# Predictions of a model fitted to DFT for known or invented materials

formula & symmetry & system & theory & remark & result \\
\hline
a-Si$_{0.52}$Ti$_{0.4}$Y$_{0.08}$O$_{1.96}$ & - & - & ML-HSE06 hybrid DFT & a learned potential made the glass & predicted gap with tail states 4.5 eV \\
junction between In$_{0.0625}$Al$_{0.875}$Ga$_{0.0625}$Sb and InAs on In$_{0.375}$Ga$_{0.625}$Sb(001) & - & - & ML-HSE06+SOC & this method failed a lab check & hole barrier from the first layer into the second 0.1 eV \\
C13H12Cl2O5 & P21 & - & ML-PBE0 & - & static dielectric constant 3.8 \\
film of NiAl(110) on CaMoO$_4$(112) & - & - & ML-r2SCAN+rVV10 & this method failed a lab check & work of separation 0.7 J/m² \\
junction between MgS and HgZnS (Hg content 25%) on ZnSe(001) & - & - & ML-HSE06+SOC & this method failed a lab check & electron barrier from the first layer into the second -1.1 eV \\
Zr$_3$Mg$_2$N$_5$ & C2/m & neutral vacant N site, N-rich & ML-r2SCAN meta-GGA & - & formation energy 3.9 eV \\
junction between AlGaN (Al content 68.75%) and In$_{0.125}$Al$_{0.3125}$Ga$_{0.5625}$N on GaN(0001) & - & - & ML-HSE06+SOC & this method failed a lab check & hole barrier from the first layer into the second -0.3 eV \\
hexagonal Ti$_2$AlC(0001)/trigonal Ti$_3$O(0001) junction & - & - & ML-r2SCAN+rVV10 & this method failed a lab check & work of separation 4.6 J/m² \\
Nb$_2$S$_3$(001) & C2/m & - & ML-rev-vdW-DF2 & - & work function 4.9 eV \\
a-Se$_{0.56}$Ge$_{0.29}$Te$_{0.15}$ & - & - & ML-r2SCAN meta-GGA & a learned potential made the glass & static dielectric constant 10 \\
Tl$_2$Li$_4$AsPSe$_8$ & I$\bar{4}$2m & - & ML-G0W0 with spin-orbit coupling & - & predicted band gap 2.2 eV \\
full-Heusler Co$_2$FeAl(100)/orthorhombic CaCl$_2$(110) & - & - & ML-r2SCAN+rVV10 with HSE06 band edges & this method failed a lab check & electron barrier 2.6 eV \\
AlLa$_2$B$_{10}$ & I$\bar{4}$m2 & B interstitial migration, path: the easiest & ML-r2SCAN on a learned potential's paths & - & migration barrier 0.6 eV \\
Sn$_3$Ba$_2$(10$\bar{1}$6) & P6$_3$/mmc & - & ML-r2SCAN meta-GGA & - & work function 3.0 eV \\
Ga$_2$Pt$_9$Rh & P4/mmm & neutral vacant Pt site, Pt-rich & ML-r2SCAN meta-GGA & - & formation energy 0.7 eV \\
CsCl-type TbMg(110)/cubic pyrochlore Ca$_2$Ta$_2$O$_7$(110) & - & - & ML-r2SCAN+rVV10 with HSE06 band edges & this method failed a lab check; 4f levels left out & electron barrier 0.6 eV \\